The following values are all machine-learning estimates of the named functional's results, rather than calculations or measurements. Some random noise has been added.

The entry for a single vanadium interstitial sitting between the Pb film and the Si(111) surface (remark: an idealized interface) records the ML-predicted DFT-r2SCAN segregation energy as -0.8 eV.
If you need the segregation energy (negative when the best interface site is more stable than a site inside the semiconductor) for the C interstitial located at the SiGe(001)/LaCu₂ boundary (remark: an idealized interface), ML-predicted DFT-r2SCAN gives about -2.4 eV.
With the ML-predicted DFT-HSE06 functional, the E_bind (neutral defects, positive = bound) for an interstitial Nb atom neighboring an In dopant on a Si site in 4H-CSi (P63mc) works out to 3.0 eV.
The ML-predicted DFT-r2SCAN value of the segregation energy per dopant atom for the Al₂Ti₂O₇/Si(001) interface with the Pd_i defect (remark: an idealized interface; a learned potential made the glass) is about 0.0 eV.
The short answer is that the ML-predicted DFT-HSE06 Eb for neutral defects (positive if bound) for the (Ge_Si–H_O) defect complex in zircon-type HfSiO4 is about 0.7 eV.
For the Sn(100)/lithium niobate-type LiNbO₃(112̄0) interface with B at 8.2 atoms per nm² (remark: this method failed a lab check: a work of adhesion's change between two substrates), the relaxed adhesion energy (work per area to split the interface, minimized over which surface keeps the impurity) expected from ML-predicted r2SCAN+rVV10 is 0.9 J m-2.
For a system consisting of Ni(Si)–Hf(Si) in zinc blende Si0.5Ge0.5 (ordered alloy), the ML-predicted DFT-HSE06 E_bind for neutral defects (positive if bound) is 0.9 eV.
For reference, the ML-predicted DFT-HSE06 pairing energy (energy cost of separating the pair) for neutral defects for substitutional Sb on the Si site paired with C at an interstitial site in zinc-blende Si0.5Ge0.5 (alloy with ordered site occupancy) is about 1.05 eV.
For the Zn(0001)/β-NaFeO2-type LiGaO₂(100) interface with 1.4e15 atoms/cm² of Mn (remark: this method failed a lab check: a work of adhesion's change between two substrates), ML-predicted r2SCAN+rVV10 gives the relaxed work of adhesion as about 2.48 J m-2.
The ML-predicted DFT-r2SCAN number for the interface segregation energy of a single Zn atom replacing Si at the plane of contact between Ta₃Sn (relaxed from COD 4123983) and Si(110) (remark: an idealized interface) is -1.9 eV.
The short answer is that the ML-predicted r2SCAN+rVV10 relaxed film-substrate work of separation for Be(0001) deposited over Cl impurities at 1.2e15 cm⁻² on rock salt-type KBr(110) (remark: this method failed a lab check: a work of adhesion's change between two substrates) is 0.20 J m-2.
For a system consisting of a single F interstitial at the Tl/Si(001) interface (remark: an idealized interface), the ML-predicted DFT-r2SCAN segregation energy is -1.89 eV.
If ML-predicted r2SCAN+rVV10 is used for Cu₃Au(111) deposited over O impurities at 8.9e14 cm⁻² on CrB-type VB(101) (remark: this method has passed no lab check, and failed one on pairs that react), the resulting interfacial work of separation is about 0.6 J m-2.
Using ML-predicted DFT-HSE06, we find that the binding energy (positive if they attract) (between neutral defects) for the (F(i)–Hf(i)) defect complex in rutile TiO2 is 4.01 eV.
Modelling the Mo_i defect at the interface that Si(001) forms with EuSi₂ (remark: an idealized interface) with ML-predicted DFT-r2SCAN, one finds that the segregation energy (minimum dopant energy over interface sites minus its energy within the semiconductor) is about -4.1 eV.
This section concerns Pt at an interstitial site next to an Au substitutional on Ge in zinc-blende Si0.5Ge0.5 (F-43m, no. 216, modeled as an ordered alloy), whose association energy for neutral pair from neutral constituents (positive if bound) in ML-predicted DFT-HSE06 is 1.3 eV.
Evaluating the interface segregation energy for an interstitial Ni atom in the interfacial region of NiSi/Ge(111) (remark: an idealized interface) with ML-predicted DFT-r2SCAN gives -1.44 eV.
As for the As-Cd pair (AsC–CdSi) in 3C-SiC (F-43m), the pair binding energy (energy released on pairing) for neutral pair from neutral constituents with ML-predicted DFT-HSE06 comes out at 1.88 eV.
